Surrogate-model predictions

compound; functional; remark; result
face-centered cubic Au(111)/PuBr3-type DyCl₃(010) stack; ML-r2SCAN+rVV10; this method failed a lab check: work of separation; work of interfacial separation 0.37 J m⁻²
SrVO₃(110) covered by Zr(0001); ML-r2SCAN+rVV10; this method has passed no lab check, and failed one on pairs that react; work of separation (WoS) 3.1 J m⁻²
Nb(110) on BeAl2O4(100) (olivine structure); ML-r2SCAN+rVV10; this method failed a lab check: a work of adhesion's change between two substrates; work of separation (WoS) 2.01 J m⁻²
cubic Pd₃Sn(100)/tetragonal SrNb₄O₆(001) stack; ML-r2SCAN+rVV10; -; work of interfacial separation 1.72 J m⁻²
cubic NiAl(110)/cubic AuZn(100) stack; ML-r2SCAN+rVV10; -; work of interfacial separation 2.69 J m⁻²
orthorhombic CaAg(111)/hexagonal Co(10-10) stack; ML-r2SCAN+rVV10; -; work of interfacial separation 2.46 J m⁻²
rhombohedral PdCoO₂(0001)/hexagonal MnAs(10-11) stack; ML-r2SCAN+rVV10; -; work of interfacial separation 3.62 J m⁻²
trigonal CaZn₂As₂(0001)/orthorhombic V₂MoO₈(010) stack; ML-r2SCAN+rVV10; -; work of interfacial separation 1.07 J m⁻²